Approximate values from a learned model for materials that may not exist.

Fm-3m Cu(110) on top of I-42d CuGaTe2(110)
functional: ML-r2SCAN+rVV10
remark: this method failed a lab check
work of separation: 1.65 J/m²

melt-quenched amorphous Al-Se-Sb-S-Ge (27 at.% Se, 23 at.% Sb, 11 at.% S and 8 at.% Ge, balance Al)
functional: ML-r2SCAN+D3
remark: a learned potential made the glass
estimated gap without tail states: 1.70 eV

Ru(11-20) contact to ML GeSe
functional: ML-r2SCAN+rVV10 with HSE06 band edges
remark: this method failed a lab check
electron barrier: 0.86 eV

Ac6AsP5 (10-1) surface in C2/m, no. 12, from the bulk band edges
functional: ML-HSE06 hybrid DFT
ionization potential: 4.02 eV

Na3SCl (101) surface in Pnma, no. 62
functional: ML-r2SCAN meta-GGA
surface energy: 0.33 J/m2

BiZn6PdRh7 (0001) surface in P3m1, no. 156
functional: ML-RPBE
adsorption energy of N by RPBE: 0.39 eV

sodium metaaluminate in Cm, no. 8, In incorporated on the Al sublattice (InAl)
functional: ML-HSE06 hybrid DFT
remark: further charges may be stable
transition level above valence band (0/-1): 5.26 eV

TeMoO6 in Pbcn, no. 60
functional: ML-r2SCAN+U+rVV10
bulk modulus: 87 GPa

Al2Zn3Mn (0001) surface in P-3m1, no. 164
functional: ML-r2SCAN meta-GGA
work function: 4.25 eV

amorphous SiO2/HfO2 with an oxide layer of 75% Pr and 25% C
functional: ML-r2SCAN meta-GGA
remark: a learned potential made the glass; this method failed a lab check; the HfO2 is largely crystalline
threshold shift: -0.564 V

GaScNaSbO6 (11-2) surface in P-1, no. 2
functional: ML-r2SCAN meta-GGA
ionization potential: 6.51 eV

melt-quenched amorphous Ga-Al-O (cation ratio Ga:Al = 74:26)
functional: ML-HSE06 hybrid DFT
remark: a learned potential made the glass
estimated gap with tail states: 4.31 eV